Surrogate-model predictions

[ML-estimated r2SCAN+rVV10] BaSe(100)/SiO₂(001) [I4̄2d]: interfacial work of separation = 1.98 J/m^2
[ML-estimated r2SCAN+rVV10] V₃B₄(112)/Pt₂Ge₃(001): interfacial work of separation = 2.45 J/m^2
[ML-estimated r2SCAN+rVV10] Ga(111)/WTe₂(001): interfacial work of separation = 0.57 J/m^2
[ML-estimated r2SCAN+rVV10] K(110) on Mo-ended SrMoO3(001) (cubic perovskite structure) (remark: this method has passed no lab check, and failed one on pairs that react): interfacial work of separation = 0.79 J/m^2
[ML-estimated r2SCAN+rVV10] Na(110)/B₆P(101̄1) (remark: this method failed a lab check: work of separation): interfacial work of separation = 1.76 J/m^2
[ML-estimated r2SCAN+rVV10] P63/mmc K3Bi(0001) on Fm-3m Rb2TeCl6(111): interfacial work of separation = 0.34 J/m^2
[ML-estimated r2SCAN+rVV10] Mo₂C(101)/CaH₂(001) (remark: this method failed a lab check: work of separation): interfacial work of separation = 2.29 J/m^2
[ML-estimated r2SCAN+rVV10] GdGaO₃(001)/La₂Hf₂O₇(110): interfacial work of separation = 1.25 J/m^2
[ML-estimated r2SCAN+rVV10] monoclinic HfO₂(111̄)/wurtzite CuI(101̄0): interfacial work of separation = 0.46 J/m^2
[ML-estimated r2SCAN+rVV10] PaAs₂(001)/TaN(112̄0) [P6̄2m]: interfacial work of separation = 1.23 J/m^2
[ML-estimated r2SCAN+rVV10] O-terminated delafossite-type PdCoO₂(0001) covered by Mg(0001) (remark: this method has passed no lab check, and failed one on pairs that react): interfacial work of separation = 4.76 J/m^2
[ML-estimated r2SCAN+rVV10] Ba₃Nb₂O₈(0001)/MgGeP₂(100): interfacial work of separation = 0.31 J/m^2